Surrogate-model predictions

At the estimated r2SCAN+rVV10 level, AlInAs2 (100) [zincblende (110)] covered by Ag2O (110) shows a work of separation of 1.94 J/m². According to estimated r2SCAN+rVV10, hexagonal Co (10-10) covered by AuSn (0001) has a work of separation of 2.7 J/m². At the estimated r2SCAN+rVV10 level, InGaP2 (100) [zincblende (110)] covered by Pt2Ge3 (001) (remark: this method failed a lab check: work of separation) shows a work of separation of 1.37 J/m². At the estimated r2SCAN+rVV10 level, Ta (110) on lithium metasilicate-type Li2SiO3 (100) (remark: this method failed a lab check: a work of adhesion's change between two substrates) shows a work of separation of 0.81 J/m². At the estimated r2SCAN+rVV10 level, I4/mcm Mo5Si3(110) on P-6m2 WN(0001) shows a work of separation of 5.85 J/m². At the estimated r2SCAN+rVV10 level, BaNbO3 (100) covered by CoPt (001) shows a work of separation of 2.69 J/m². According to estimated r2SCAN+rVV10, Pnnm FeAs2(001) on Pmn21 Cu2MgSiSe4(010) has a work of separation of 0.84 J/m². According to estimated r2SCAN+rVV10, TaN (11-20) [P-62m] covered by PrCd (110) has a work of separation of 2.46 J/m². According to estimated r2SCAN+rVV10, I4/mmm K2UO4(001) on Fd-3m Si(100) has a work of separation of 0.33 J/m². According to estimated r2SCAN+rVV10, KAuO2 (011) covered by Ta3S2 (010) (remark: this method failed a lab check: work of separation) has a work of separation of 0.38 J/m². At the estimated r2SCAN+rVV10 level, Fd-3m ZnCr2O4(110) on P21/m TiS3(001) shows a work of separation of 0.42 J/m². According to estimated r2SCAN+rVV10, Cu (111) covered by PtGe (001) has a work of separation of 2.52 J/m². According to estimated r2SCAN+rVV10, ZrW2 (110) covered by Au (100) has a work of separation of 4.31 J/m². At the estimated r2SCAN+rVV10 level, Fm-3m Co(110) on Pm-3m CsPbBr3(100) (remark: this method failed a lab check: work of separation) shows a work of separation of 1.34 J/m². At the estimated r2SCAN+rVV10 level, Y2Si2O7 (110) covered by Pt5Se4 (001) (remark: this method failed a lab check: work of separation) shows a work of separation of 0.58 J/m². At the estimated r2SCAN+rVV10 level, SiC2N4 (100) covered by YPt3 (100) (remark: this method failed a lab check: work of separation) shows a work of separation of 1.83 J/m².